Machine-learning estimates, not calculations

At the ML-r²SCAN+rVV10 level, β-PbF2(111) grown on tetragonal ZnGeP2(110) shows a work of separation of 0.68 J/m².
At the ML-r²SCAN+rVV10 level, D0a TaNi3(100) grown on cubic AuZn(111) shows a work of separation of 3.21 J/m².
According to ML-r²SCAN+rVV10, trigonal Nd2O2S(0001) grown on PbFCl-type NdSF(001) has a work of separation of 0.6 J/m².
At the ML-r²SCAN+rVV10 level, I4/mmm WSi2(001) on Pm-3m HfRu(100) shows a work of separation of 5.61 J/m².